Approximate values from a learned model for possibly hypothetical materials (not first-principles results):

Q: What does ML-r²SCAN give for Zr3Sc2Ta10Zn5 [P4/mmm, no. 123]?
A: The Drude plasma frequency is 3.50 eV.

Q: What does ML-r²SCAN give for amorphous Al73B27 oxide (remark: a learned potential made the glass)?
A: The low-frequency dielectric constant is 7.16.

Task: estimate the ML-RPBE result for a (100)-oriented surface of cobalt diantimonide (CoSb2) [P2_1/c, no. 14].
Answer: H adsorption energy (RPBE) 0.03 eV

Task: estimate the ML-r2SCAN+rVV10 with HSE06 band edges result for a fcc Pt(111) contact on hexagonal perovskite Ba5Nb4O15(0001) (remark: this method failed a lab check).
Answer: n-type Schottky barrier height 1.13 eV

Q: What does ML-r2SCAN+rVV10 give for Ti0.56Hf0.32Al0.12O1.94 glass (remark: a learned potential made the glass)?
A: The mass density (ρ) is 5.80 g/cc.

Q: What does ML-r2SCAN+rVV10 with HSE06 band edges give for a cubic PdCu3(100) contact on cubic NaBr(100) (remark: this method failed a lab check)?
A: The n-type Schottky barrier height is 1.83 eV.

Task: estimate the ML-r²SCAN result for the Al2O3/ZnSn interface (remark: a learned potential made the glass).
Answer: unrelaxed work of adhesion 0.51 J/m²

Task: estimate the ML-r2SCAN+D3 result for As24Ge14Se62 glass (remark: a learned potential made the glass).
Answer: predicted band gap excluding tail states 1.78 eV

Q: What does ML-r²SCAN give for a Pd3CuTe4(01-12) slab [P-3m1, no. 164]?
A: The surface energy σ is 0.36 J/m².

Task: estimate the ML-HSE06 + spin-orbit coupling result for an InxGa1−xAs (x = 0.0625)/In0.1875Ga0.8125As0.3125P0.6875 heterostructure on GaAs(001) (remark: this method failed a lab check).
Answer: conduction band offset Ec(In0.1875Ga0.8125As0.3125P0.6875) − Ec(In0.0625Ga0.9375As) 0.29 eV

Task: estimate the ML-HSE06 result for KLa2Se6 [P-31m, no. 162].
Answer: predicted VBM–CBM gap 0.00 eV

Task: estimate the ML-r²SCAN result for SmAg2Ge2 [I4/mmm, no. 139].
Answer: formation energy per atom -0.46 eV per atom

Task: estimate the ML-r²SCAN result for AlInAgO2F5 [Fdd2].
Answer: electronic part of the relative permittivity at the r²SCAN level 3.73

Q: What does ML-r2SCAN+rVV10 give for Al0.58Si0.26Hf0.08Y0.08OxNy glass (N/(N+O) = 0.22) (remark: a learned potential made the glass)?
A: The E is 147 GPa.

Q: What does ML-r²SCAN give for Y3SiTe6 [C2/m, no. 12]?
A: The mh is 1.18 m0.

Task: estimate the ML-r²SCAN result for Na4GaAl2Ge3O12Br [Cc, no. 9] (remark: without LO-TO splitting).
Answer: highest Γ-point phonon frequency 942 1/cm

Task: estimate the ML-r2SCAN+rVV10 result for AuInBr4 [I-4].
Answer: mh 2.59 m0

Task: estimate the ML-r²SCAN result for Bi11AsF36 [C2].
Answer: CBM effective mass 3.8 m0

Q: What does ML-r2SCAN+rVV10 give for the (100) surface of SrLaAgTe2S [Cmcm]?
A: The surface energy σ is 0.74 J/m².

Q: What does ML-r²SCAN give for MgPd4GaZn2 [R-3m, no. 166]?
A: The bulk modulus is 145 GPa.

Q: What does ML-r²SCAN give for a ThPdAs(10-10) slab [P6_3/mmc, no. 194]?
A: The electron work function is 3.82 eV.

Task: estimate the ML-r²SCAN result for a pair of Au_Zn and Zn_Au antisite defects in TiAu2Zn3 [C2/m, no. 12] (charge: 0).
Answer: energy required to interchange two atoms on nearby lattice sites 0.10 eV

Q: What does ML-r2SCAN+rVV10 with HSE06 band edges give for Fm-3m TiN(100) on P63mc CdSe(11-20) (remark: this method failed a lab check)?
A: The n-type Schottky barrier height is -0.18 eV.

Q: What does ML-r2SCAN+rVV10 give for a GeNi4Te4(100) slab [Ibam, no. 72]?
A: The surface energy σ is 0.41 J/m².

Task: estimate the ML-r2SCAN+rVV10 result for the (10-1) surface of Ge2TeS [Pm].
Answer: surface energy σ 0.29 J/m²

Q: What does ML-r2SCAN with HSE06 band edges give for the SiGe(001)–Zr5Si3 interface (remark: this method failed a lab check)?
A: The n-type Schottky barrier height is 0.50 eV.

Task: estimate the ML-r²SCAN result for a HgNb3O8(10-1) slab [P2_1/c, no. 14] (from the bulk band edges).
Answer: ionization potential (IP) 7.26 eV

Q: What does ML-HSE06 give for ScTi2O5F [Pnma, no. 62]?
A: The predicted VBM–CBM gap is 4.55 eV.

Task: estimate the ML-HSE06 + spin-orbit coupling result for a GaAs1−xSbx (x = 0.5)/AlxGa1−xAs (x = 0.375) heterostructure on Al0.375Ga0.625As(001) (remark: this method failed a lab check).
Answer: conduction band offset Ec(Al0.375Ga0.625As) − Ec(GaAs0.5Sb0.5) 0.09 eV

Q: What does ML-r²SCAN give for a dilute Zn solute in Y [Im-3m]?
A: The enthalpy of dissolution of the solute from its elemental form is -0.24 eV.

Task: estimate the ML-r²SCAN result for indium tellurate (In2TeO6) [P4_2/mnm, no. 136].
Answer: rigidity modulus 78 GPa

Task: estimate the ML-r²SCAN result for K3CoH6 [Pnma, no. 62] (at 300 K).
Answer: kL (no isotope scattering) 2.33 W m⁻¹ K⁻¹